Estimated by a model fitted to DFT

Hf0.5Zr0.5O2 in hafnia's polar orthorhombic form, with Hf and Zr in alternate (001) planes, complex of a Na atom occupying a Zr site and Ta substituting for Hf
functional: ML-estimated HSE06
remark: shallow levels aren't counted
+2/+1 level relative to the VBM: 0.52 eV

monoclinic ZrO2 (P21/c), Al on Zr's site next to interstitial C
functional: ML-predicted HSE06
remark: shallow levels aren't counted
ε(0/-1) above the valence band maximum: 3.58 eV

theta-Al2O3, first-neighbour pair formed by one Nb atom in place of a host Al atom and the Fe_Al substitutional defect
functional: surrogate HSE06
remark: shallow levels aren't counted
transition level for -1/-2 relative to the VBM: 6.39 eV

baddeleyite-type HfO2, nearest-neighbour configuration of a single Li atom replacing Hf and Fe on the Hf sublattice
functional: surrogate HSE06
remark: shallow levels aren't counted
+2/+1 level relative to the VBM: 0.33 eV